Estimates from a network trained on simulations for possibly hypothetical materials (not calculations)

[ML-r2SCAN+rVV10 with HSE06 band edges] Li(100) on a Li3Sb(111) substrate (remark: this method failed a lab check): n-type barrier height = 0.21 eV
[ML-r2SCAN with HSE06 band edges] c-BN(001)–NiGe interface (remark: this method failed a lab check): n-type barrier height = 3.30 eV
[ML-r2SCAN] monoclinic Lu4SnSi2O12 (space group C2/m, no. 12), temperature: 300: average lattice thermal conductivity κL at 300 K without isotope scattering (Boltzmann transport equation, r2SCAN) = 9.9 W m-1 K-1
[ML-r2SCAN+rVV10] K2PtCl6(111)/CoSn2(101) junction (remark: this method failed a lab check): separation work = 0.43 J/m^2